Estimates from a network trained on simulations for real and hypothetical materials (not first-principles results)

At the ML-r2SCAN meta-GGA level, Ag1 B1 Cu1 (space group P3m1) shows an A^U of 4.
According to ML-r2SCAN with spin–orbit coupling, Cd3 Sb8 Sc2 Sr3 Y2 (space group C2/c) has an energy separation of the spin-split valence bands of 0.0 meV.
At the ML-r2SCAN meta-GGA level, Ca3 O9 Si2 Th1 (space group P1) shows a K of 105 GPa.
At the ML-r2SCAN shifted to the HSE06 gap level, Au1 Cu1 F5 (space group C2/c) shows a refractive index at 589 nm of 1.8.
According to ML-r2SCAN+rVV10 and r2SCAN, Na2 S3 Si1 (space group P21/c) has an αh of 4.
At the ML-r2SCAN+rVV10 level, I41/amd HfSiO4(100) on R-3m Bi2Te2Se(0001) shows an interface dipole barrier of 0.3 eV.
At the ML-r2SCAN+rVV10 level, SrCdTeSe (space group R3m) shows a vibrational free energy at 50 K of 18 meV/atom.
According to ML-r2SCAN+rVV10, Bi1 Ge1 La4 Te2 (space group P2/m) has a highest plasma frequency ωp in any direction of 3.1 eV.
At the ML-r2SCAN meta-GGA level, Li3 S6 U1 V2 (space group C2/m) shows a hole DOS effective mass of 5 m₀.
According to ML-r2SCAN+rVV10 and HSE06, KYGeSe4 (space group P21) has a clamped-ion polarisability of 27 Å³ per formula unit.
According to ML-r2SCAN meta-GGA, CaPd6Mn6 (space group Immm) has a bare intraband plasma frequency ħω_p of 3.0 eV.
According to ML-r2SCAN+U, Co1 La1 Mn1 O7 Sr2 (space group Cm) has a phonon band centre of 292 cm-1.